Estimated by a model fitted to DFT

{"formula": "I4/mmm TiAl3(001) on Fd-3m LaRh2(100)", "xc": "surrogate r²SCAN+rVV10", "ideal work of separation [J m-2]": 4.2}
{"formula": "DyH2(111)/Nb2C(201)", "xc": "surrogate r²SCAN+rVV10", "ideal work of separation [J m-2]": 2.5}
{"formula": "LaYO3(110)/K3As(0001)", "xc": "surrogate r²SCAN+rVV10", "ideal work of separation [J m-2]": 1.1}
{"formula": "AuSn4(010)/HfB2(10-11)", "xc": "surrogate r²SCAN+rVV10", "ideal work of separation [J m-2]": 1.9}
{"formula": "PbSe(110)/Bi2Sn2O7(110)", "xc": "surrogate r²SCAN+rVV10", "ideal work of separation [J m-2]": 0.4}
{"formula": "ScPt(110)/TiSi(210)", "xc": "surrogate r²SCAN+rVV10", "ideal work of separation [J m-2]": 2.6}
{"formula": "Nb(111)/TiO(20-1)", "xc": "surrogate r²SCAN+rVV10", "ideal work of separation [J m-2]": 2.6}
{"formula": "WN(10-10)/NdOCl(001)", "xc": "surrogate r²SCAN+rVV10", "remark": "this method failed a lab check: work of separation", "ideal work of separation [J m-2]": 0.4}